1. interface between LaNi3 and InAlAs2 (110): ML-r²SCAN interface energy E_int -0.86 J m-2
2. interface between Pd5B2 and ZnS (001): ML-r²SCAN interface energy E_int 1.06 J m-2
3. Ti2Pd3 on ZnO(000-1): ML-r²SCAN interface energy E_int -1.91 J m-2
4. TiZn2 on InGaP2(110): ML-r²SCAN interface energy E_int 0.33 J m-2